Surrogate-model predictions

estimated r2SCAN+rVV10 predicts that the interface between Fe(110) and PbF2(111) (remark: this method failed a lab check: a work of adhesion's change between two substrates) has a work of separation of 1.17 J m⁻².
estimated r2SCAN+rVV10 gives Cu(111) [Fm-3m] grown on ZrIr3(100) [Pm-3m] a work of separation of 4.16 J m⁻².
estimated r2SCAN+rVV10 predicts that the interface between Pt3Sn(111) and NiSi2(111) (remark: this method has passed no lab check, and failed one on pairs that react) has a work of separation of 3.08 J m⁻².
estimated r2SCAN+rVV10 gives the interface between Sr(111) and ZnO(11−20) (remark: this method failed a lab check: a work of adhesion's change between two substrates) a work of separation of 1.58 J m⁻².
estimated r2SCAN+rVV10 gives HfRu(111) [Pm-3m] grown on Sr2ZnN2(001) [I4/mmm] (remark: this method failed a lab check: work of separation) a work of separation of 2.21 J m⁻².
estimated r2SCAN+rVV10 gives ErAs(100) [Fm-3m] grown on Re(10-10) [P6_3/mmc] a work of separation of 2.77 J m⁻².
estimated r2SCAN+rVV10 gives Fm-3m ThSe(100) on Pm-3m Ni3Si(100) a work of separation of 3.04 J m⁻².
estimated r2SCAN+rVV10 predicts that Fm-3m NbN(100) on Fm-3m ScSe(100) has a work of separation of 1.08 J m⁻².
estimated r2SCAN+rVV10 gives HoRh(110) [Pm-3m] grown on MgSb2O6(001) [P4_2/mnm] (remark: this method failed a lab check: work of separation) a work of separation of 3.88 J m⁻².
estimated r2SCAN+rVV10 predicts that ScSe(100) [Fm-3m] grown on Ti(0001) [P6_3/mmc] has a work of separation of 2.27 J m⁻².
estimated r2SCAN+rVV10 gives Pm-3m TmMg(100) on I41/amd TaBO4(110) (remark: this method failed a lab check: work of separation) a work of separation of 2.37 J m⁻².
estimated r2SCAN+rVV10 predicts that Ni3Si(100) [Pm-3m] grown on TiO(201) [C2/m] has a work of separation of 3.43 J m⁻².
estimated r2SCAN+rVV10 gives Au(001) on Ti5Si3(10−10) (Mn5Si3 structure) (remark: this method has passed no lab check, and failed one on pairs that react) a work of separation of 3.24 J m⁻².
estimated r2SCAN+rVV10 predicts that Fm-3m LaSe(100) on Fd-3m Si(100) (remark: this method failed a lab check: work of separation) has a work of separation of 1.7 J m⁻².
estimated r2SCAN+rVV10 gives Mo2GaC(0001) [P6_3/mmc] grown on Y4C5(100) [Pbam] a work of separation of 2.38 J m⁻².
estimated r2SCAN+rVV10 gives SrZrO3(010) [Pnma] grown on BiInO3(110) [Pna2_1] a work of separation of 1.47 J m⁻².
estimated r2SCAN+rVV10 gives Pm-3m YPd3(110) on P63/mmc Be(0001) a work of separation of 3.66 J m⁻².
estimated r2SCAN+rVV10 predicts that CuInTe2(110) [I-42d] grown on ZnSnF6(01-12) [R-3] has a work of separation of 0.29 J m⁻².
estimated r2SCAN+rVV10 gives Mg(0001) [P6_3/mmc] grown on BaMg2P2(0001) [P-3m1] (remark: this method failed a lab check: work of separation) a work of separation of 0.68 J m⁻².
estimated r2SCAN+rVV10 gives CsF(100) [Fm-3m] grown on BN(0001) [P6_3/mmc] a work of separation of 0.21 J m⁻².
estimated r2SCAN+rVV10 predicts that PdSb2(100) [Pa-3] grown on Mo(110) [Im-3m] has a work of separation of 2.63 J m⁻².
estimated r2SCAN+rVV10 gives CaCd2P2(0001) [P-3m1] grown on Ga2O3(0001) [R-3c] a work of separation of 1.14 J m⁻².
estimated r2SCAN+rVV10 predicts that NbTe2(10-1) [C2/m] grown on GeTe(11-20) [R3m] (remark: this method failed a lab check: work of separation) has a work of separation of 0.26 J m⁻².
estimated r2SCAN+rVV10 predicts that Sb2Te(0001) [P-3m1] grown on MoO2(100) [P4_2/mnm] has a work of separation of 0.31 J m⁻².
estimated r2SCAN+rVV10 gives Tb(0001) [P6_3/mmc] grown on YZn(110) [Pm-3m] a work of separation of 2.28 J m⁻².
estimated r2SCAN+rVV10 predicts that YbPd(110) [Pm-3m] grown on NbGe2(0001) [P6_222] has a work of separation of 2.45 J m⁻².
estimated r2SCAN+rVV10 gives Ti3AlC(100) [Pm-3m] grown on Co2FeAl(110) [Fm-3m] a work of separation of 3.86 J m⁻².
estimated r2SCAN+rVV10 gives ScRh3(100) [Pm-3m] grown on KMgF3(100) [Pm-3m] (remark: this method failed a lab check: work of separation) a work of separation of 1.01 J m⁻².
estimated r2SCAN+rVV10 gives the interface between Sr(001) and MgGa2O4(001) (remark: this method failed a lab check: a work of adhesion's change between two substrates) a work of separation of 1.18 J m⁻².
estimated r2SCAN+rVV10 predicts that KNdS2(10-11) [R-3m] grown on BaF2(111) [Fm-3m] has a work of separation of 0.48 J m⁻².
estimated r2SCAN+rVV10 predicts that Cu2CdSiTe4(001) [I-42m] grown on Cs2GeF6(110) [Fm-3m] has a work of separation of 0.19 J m⁻².
estimated r2SCAN+rVV10 predicts that Ru(10-11) [P6_3/mmc] grown on Ba4Sb2O(101) [I4/mmm] (remark: this method failed a lab check: work of separation) has a work of separation of 1.86 J m⁻².